* a-Si0.06Sb0.17Te0.53Se0.24: an ML model of a learned potential dens. 5.31 g/cc
* ThAlSn4 in Amm2, No. 38: ML-r2SCAN meta-GGA elastic shear modulus 35.8 GPa
* PrBiHf2O7 in Ima2, No. 46: ML-r²SCAN+rVV10 (remark: 4f levels left out) estimated bandgap 3.88 eV
* GeN2Br2 in C2/m, No. 12, N_i defect: ML-HSE06 hybrid DFT (remark: further charges may be stable) (0/1+) level relative to the valence band maximum 1.05 eV
* PrIrTe in F-43m, No. 216, Te/Ir site exchange, charge: 0: ML-r2SCAN meta-GGA defect formation energy E_form of a closely spaced antisite pair 3.10 eV
* Cu6Sn5(001) (C2/c)/ScRh3(100) (Pm-3m) interface: ML-r²SCAN+rVV10 (remark: this method failed a lab check) ideal work of separation 3.73 J/m²
* CdZnTe2 in Cm, No. 8, Cr_Cd defect: ML-r²SCAN+rVV10 with HSE06 band edges (remark: further charges may be stable) (1−/0) level relative to the valence band maximum 1.30 eV
* HgInSbSe in R3m, (10-11) surface: ML-r2SCAN meta-GGA specific surface energy 0.34 J/m²
* Ba3CaSi2 in Ibam, No. 72, Er_Ba defect: ML-HSE06 hybrid DFT (remark: further charges may be stable; 4f levels left out) (0/1+) level relative to the valence band maximum 0.32 eV
* Ti3Tc on amorphous HfO2: ML-r2SCAN meta-GGA (remark: a learned potential made the glass; this method failed a lab check) gate electrode EWF 3.58 eV
* La4BiPSe2 in P2/m, No. 10: ML-r²SCAN+rVV10 elastic shear modulus 38.5 GPa
* Be2ZnPo3 in P-4n2, No. 118: ML-HSE06 hybrid DFT ΔHf -0.24 eV atom⁻¹
* amorphous Fe34Sr32Al23Si11 oxide: ML-r2SCAN meta-GGA (remark: a learned potential made the glass) εs 10.6
* (11-21) VFe2Ga3 surface in P-3m1, No. 164: ML-r2SCAN meta-GGA specific surface energy 1.40 J/m²
* a-Ga0.32Ge0.16Si0.19As0.06S0.27: ML-r²SCAN+D3 (remark: a learned potential made the glass) estimated band gap excluding tail states 1.68 eV
* (001) Sr2PbF8 surface in C2/m, No. 12, from the bulk band edges: ML-HSE06 hybrid DFT ionization potential 10.22 eV
* (10-11) YAl2 surface in P6422, No. 181: ML-r²SCAN+rVV10 specific surface energy 1.50 J/m²
* Ba4CdRu3O12 in C2/m, No. 12: ML-r²SCAN+U CBM effective mass 11.1 m0
* a-Ge0.19As0.45Se0.05S0.31: ML-r²SCAN+D3 (remark: a learned potential made the glass) estimated band gap excluding tail states 1.58 eV
* amorphous Fe63Lu28Co9: ML-r2SCAN meta-GGA (remark: a learned potential made the glass; the modulus is about 15% above a fully relaxed glass's) Young's modulus (Y) 93 GPa
* amorphous P40Ta60: ML-r²SCAN with HSE06's shift (remark: a learned potential made the glass; this method failed a lab check) estimated Eg (Tauc) 2.98 eV
* Al0.0625Ga0.9375N/In0.1875Al0.8125N on In0.1875Ga0.8125N(10−10): ML-HSE06 with spin–orbit coupling (remark: this method failed a lab check) CBO (In0.1875Al0.8125N relative to Al0.0625Ga0.9375N) 0.28 eV
* Ti6VS12 in C2/m: ML-r2SCAN meta-GGA B0 56 GPa
* MoSe2 monolayer in contact with AuIn2(111): ML-r²SCAN+rVV10 with HSE06 band edges (remark: this method failed a lab check) electron barrier height 0.61 eV